Machine-learning estimates for real and hypothetical materials (not first-principles results)

We ran ML-r2SCAN meta-GGA on the (010) surface of RbCuHfS$_3$ [Cmcm] and found that its ionization energy is 1.6 eV.
When the (100) surface of Cs$_6$Sn$_8$SbI$_{24}$ [C2/c] is calculated with ML-r2SCAN meta-GGA, the ionization energy is 5.0 eV.
We ran ML-r2SCAN meta-GGA on the (0001) surface of BaSiF$_6$ [R$\bar{3}$] and found that its ionization energy is 8.9 eV.
We ran ML-r²SCAN+U on the (100) surface of Cr$_2$ScAu$_3$O$_6$ [C2/m] and found that its ionization energy is 5.0 eV.
We ran ML-r²SCAN+D4 on the (0001) surface of Li$_2$TeCl$_6$ [P$\bar{3}$1m] and found that its ionization energy is 7.5 eV.
When the (100) surface of KBaSnNbO6 [F-43m] is calculated with ML-r2SCAN meta-GGA, the ionization energy is 4.7 eV.
When the (001) surface of Tl5PaS5 [C2/m] is calculated with ML-r2SCAN meta-GGA, the ionization energy is 4.7 eV.
When the (120) surface of C$_{11}$H$_{18}$O$_4$ [P2$_1$] is calculated with ML-r²SCAN+rVV10, the ionization energy is 5.6 eV.
When the (21$\bar{3}$0) surface of B$_2$O$_2$S [P6$_3$/mcm] is calculated with ML-r²SCAN+rVV10, the ionization energy is 6.6 eV.
When the (010) surface of BaTa$_2$O(P$_4$O$_{13}$)(P$_2$O$_7$) [C2/m] is calculated with ML-r2SCAN meta-GGA, the ionization energy is 7.8 eV.
When the (010) surface of GaBO$_3$ [C2/c] is calculated with ML-r2SCAN meta-GGA, the ionization energy is 7.6 eV.
When the (001) surface of Si26H26O2N10S14 [P-1] is calculated with ML-r²SCAN+rVV10, the ionization energy is 5.6 eV.
We ran ML-r2SCAN meta-GGA on the (110) surface of KC$_2$O$_2$N$_5$ [P$\bar{1}$] and found that its ionization energy is 6.1 eV.
When the (001) surface of Cd(BF$_4$)$_2$ [C2/c] is calculated with ML-r2SCAN meta-GGA, the ionization energy is 10.3 eV.
We ran ML-r²SCAN+rVV10 on the (111) surface of MgS [Pm$\bar{3}$n] and found that its ionization energy is 6.1 eV.
When the (010) surface of Gd$_2$GeO$_5$ [Pmc2$_1$] is calculated with ML-r2SCAN meta-GGA, the ionization energy is 6.1 eV.
We ran ML-r2SCAN meta-GGA on the (10$\bar{1}$) surface of K$_2$CdO$_2$ [P2$_1$/c] and found that its ionization energy is 3.1 eV.
When the (010) surface of SrMnO$_2$Br [Cmcm] is calculated with ML-r²SCAN+U, the ionization energy is 6.4 eV.
We ran ML-r²SCAN+rVV10 on the (012) surface of LaWO$_4$Br [P2$_1$/c] and found that its ionization energy is 7.3 eV.
When the (010) surface of YBi$_7$Ti$_{16}$O$_{44}$ [P1] is calculated with ML-r2SCAN meta-GGA, the ionization energy is 6.6 eV.
When the (001) surface of LaSbBr$_6$ [C2] is calculated with ML-r²SCAN+rVV10, the ionization energy is 7.1 eV.
When the (001) surface of CaGe3S4 [Pm] is calculated with ML-r2SCAN meta-GGA, the ionization energy is 5.0 eV.
When the (110) surface of ZnNiO$_2$ [P4/mmm] is calculated with ML-r2SCAN meta-GGA, the ionization energy is 4.7 eV.
We ran ML-r²SCAN+rVV10 on the (001) surface of VO(SbO$_4$) [P2$_1$/c] and found that its ionization energy is 8.6 eV.